# Output of a DFT surrogate (not simulated directly)

At the ML-r2SCAN level, BaSr₈Mg₃U₄O₂₄ (P4/mnc) shows an electronic contribution to the dielectric constant from r2SCAN of 3.89.
According to ML-r2SCAN, the (112) surface of BaNd2MgO5 (I4/mcm) (remark: 4f levels left out) has an ionization energy of 4.94 eV.
According to ML-r2SCAN, the (010) surface of TlSnS3 (P-1) has an ionization energy of 5.67 eV.
According to ML-r2SCAN+rVV10 with HSE06 band edges, R-3m RbYS2(0001) on C2/m SrBi2O4(100), fit 2 has a barrier height for holes going from RbYS₂ to SrBi₂O₄ of 1.86 eV.
At the ML-r2SCAN level, a dilute Ag solute in W (Pm-3n) shows an enthalpy of solution from the pure element of 2.36 eV.
According to an ML model of the study of a defect (r2SCAN, against HSE06's band edges), an interstitial H atom in BeSi₃As₂ (Cmc2₁) (remark: further charges may be stable) has a defect formation energy for a midgap Fermi level, minimized over the allowed atomic chemical potentials of 1.82 eV.
According to ML-r2SCAN, Ta₂CdO₆ (P-3m1) has an electronic contribution to the dielectric constant from r2SCAN of 4.84.
According to ML-HSE06, Sr₂La₂O₅ (R-3c) has an estimated E_gap of 4.90 eV.
At the ML-r2SCAN with HSE06 band edges level, Ge-site Si in TiGe₂O₆ (C2) (in the growth that favours it most) (remark: further charges may be stable) shows a formation energy ΔE_f with the Fermi level at the center of the bandgap of 0.00 eV.
At the ML-r2SCAN level, a (100) slab of BaSiSnSe₄ (I222) shows an ionization energy of 5.62 eV.
According to ML-HSE06, an As interstitial in Ca₂ZrTi₈As₁₂PtO₅₂ (R-3) (remark: further charges may be stable) has a (+/0) donor level above the valence band of 3.34 eV.
At the ML-r2SCAN level, a dilute Ge solute in Sn (I41/amd) shows an enthalpy of solution from the pure element of 0.47 eV.
According to ML-r2SCAN with HSE06 band edges, YSn₃/4H-SiC(0001) (remark: this method failed a lab check) has an n-SBH of 1.36 eV.
According to ML-r2SCAN on a learned potential's paths, Al migration by the interstitial mechanism in ScAl2N3 (Immm) (charge: 2, path: the easiest) has a migration energy of 1.05 eV.
According to ML-r2SCAN+rVV10 with HSE06 band edges, P42/m PdS(110) on F-43m SiC(110) has a barrier height for holes going from PdS to SiC of 0.59 eV.
At the ML-r2SCAN level, K₂La₂Zr₃O₁₀ (P2₁/c) shows an ε_s of 28.6.
At the ML-r2SCAN+rVV10 with HSE06 band edges level, the orthorhombic Si₂N₂O(110)/cubic TlBr(110) interface shows a barrier height for holes going from Si₂N₂O to TlBr of -0.84 eV.
At the ML-r2SCAN+rVV10 level, a (0001) slab of KNi₂S₃ (R-3m) shows a surface energy σ of 0.31 J/m².
At the ML-r2SCAN level, a (0001) slab of DyCuAs (P6₃/mmc) shows a work function Φ of 2.75 eV.
According to ML-r2SCAN, the (001) surface of Mn2Al2B (Cmcm) has a surface energy σ of 1.70 J/m².
According to ML-r2SCAN with HSE06 band edges, F-site O in YF₃ (P6₃/m) (remark: further charges may be stable) has a (0/-) acceptor level above the valence band of 4.34 eV.
At the ML-r2SCAN level, a (10-12) slab of Mg₂GeS₃ (P-3m1) shows an ionization energy of 4.64 eV.
At the ML-r2SCAN level, a-Co₀.₅₃Lu₀.₂₃Fe₀.₁₃B₀.₁₁ (remark: a learned potential made the glass; the modulus is about 15% above a fully relaxed glass's) shows a Young's modulus of elasticity of 109 GPa.
At the ML-r2SCAN+D3 level, melt-quenched amorphous Ge₀.₂₃As₀.₃₄Se₀.₃₇S₀.₀₆ (remark: a learned potential made the glass) shows an energy of formation per atom of -0.05 eV per atom.
At the ML-r2SCAN+rVV10 level, Na3CaPaPbS6 (C2/c) shows an estimated E_gap of 1.75 eV.
According to ML-r2SCAN+rVV10, a (011) slab of CsDyMgTe₃ (Cmcm) has a surface energy σ of 0.40 J/m².
At the ML-r2SCAN+rVV10 level, melt-quenched amorphous Ta₀.₃₇Zr₀.₂₆Hf₀.₂₂Ti₀.₁₅O₂.₁₈₅ (remark: a learned potential made the glass) shows a mass density (ρ) of 7.09 g/cc.
According to an ML model of the study of adsorption in HSE06+D4 (starting from r2SCAN's structures), a (110) slab of Nb₂Co₂GaBi (I-42d) has an adsorption energy E_ads of OH calculated using HSE06 with the D4 dispersion correction of -1.78 eV.
At the ML-r2SCAN level, a (103) slab of CaBe₄ (I4/mmm) shows a surface energy σ of 1.25 J/m².
At the ML-HSE06 with spin–orbit coupling level, ZnSe/MgS0.875Se0.125 on GaAs(001) (remark: this method failed a lab check) shows a barrier height for holes going from ZnSe to MgS₀.₈₇₅Se₀.₁₂₅ of 1.42 eV.
According to ML-r2SCANh, Ag6HgAl6O13 (R-3) has an estimated E_gap of 2.24 eV.
At the ML-r2SCAN level, CuTe/Si(110) shows an interfacial energy per unit area (γ_int) of 0.58 J/m².